Estimated by a model fitted to DFT

Pm-3m ScPt3(100) on P4mm PbTiO3(100) was studied in estimated r2SCAN+rVV10 (remark: this method failed a lab check: work of separation), where its work of separation per unit area equals 2.5 J/m^2. Within estimated r2SCAN+rVV10, Pm-3m LaPb3(111) on Im-3m Fe(111) is found to have a work of separation per unit area of 2.27 J/m^2. Within estimated r2SCAN+rVV10, Pnma PbBr$_2$(001) on top of R-3c GaF$_3$(01-12) is found to have a work of separation per unit area of 0.29 J/m^2. Within estimated r2SCAN+rVV10, Cmcm CrB(010) on Pnna GeAsSe(001) (remark: this method failed a lab check: work of separation) is found to have a work of separation per unit area of 2.06 J/m^2. Within estimated r2SCAN+rVV10, Pnnm Pd2B(101) on Pmc21 ScAlN2(100) [wurtzite (11-20)] (remark: this method failed a lab check: work of separation) is found to have a work of separation per unit area of 2.05 J/m^2. Pmn21 AgCu2PS4(110) on P42/mmc PtS(110) was studied in estimated r2SCAN+rVV10, where its work of separation per unit area equals 0.78 J/m^2. Cmcm V$_2$B$_3$(010) on top of Pm-3m SrTl(100) was studied in estimated r2SCAN+rVV10, where its work of separation per unit area equals 2.44 J/m^2. Pm-3m NbIr3(100) on I4/mmm SrGa4(112) was studied in estimated r2SCAN+rVV10, where its work of separation per unit area equals 3.98 J/m^2. Within estimated r2SCAN+rVV10, I4/mcm Cr$_5$B$_3$(112) on top of Fm-3m TaC(100) is found to have a work of separation per unit area of 3.75 J/m^2. P42/mnm MoO2(001) on Pnma Sr3GeO(010) was studied in estimated r2SCAN+rVV10 (remark: this method failed a lab check: work of separation), where its work of separation per unit area equals 2.05 J/m^2. Within estimated r2SCAN+rVV10, Fm-3m Cs$_2$TeCl$_6$(110) on top of Fm-3m Cs$_2$PbCl$_6$(110) is found to have a work of separation per unit area of 0.3 J/m^2. Within estimated r2SCAN+rVV10, Pnma SrTa$_2$O$_6$(100) on top of Pnma CaSnO$_3$(100) is found to have a work of separation per unit area of 2.77 J/m^2. Fm-3m TiC(100) on top of P6$_3$/mmc VP(10-10) was studied in estimated r2SCAN+rVV10, where its work of separation per unit area equals 2.62 J/m^2. Within estimated r2SCAN+rVV10, C2/m Sr$_2$Ru$_3$O$_{10}$(10-1) on top of Pnnm CrB$_4$(100) is found to have a work of separation per unit area of 4.42 J/m^2. I4$_1$/amd YVO$_4$(100) on top of Fm-3m GeTe(111) was studied in estimated r2SCAN+rVV10, where its work of separation per unit area equals 0.38 J/m^2. Within estimated r2SCAN+rVV10, R-3m RbHoS2(10-14) on P3121 Te(10-10) is found to have a work of separation per unit area of 0.34 J/m^2.